Surrogate-model predictions

With ML-estimated HSE06, we obtain for the Mn_Hf-V_Hf pair in HfO2 in Pca21 a binding energy for all-neutral constituents of 0.65 eV.

Calculations on substitutional Zr on the Zn site and substitutional La on the Zn site on neighbouring sites in wurtzite ZnO with estimated HSE06 yield a binding energy (positive if they attract) (La_Zn(+1) + Zr_Zn(+2) → La_Zn–Zr_Zn(+3)) of -0.77 eV.

Calculations on a complex of a Ge_Al substitution and a nitrogen atom at an interstitial site in corundum (Al2O3) with ML-predicted HSE06 (remark: shallow levels aren't counted) yield a ε(+2/+1) referenced to the valence band edge of 2.32 eV.

With ML-HSE06, we obtain for an extra, interstitial Ga atom beside a Nb atom occupying a Ga site in wurtzite GaN a binding energy for all-neutral constituents of 1.57 eV.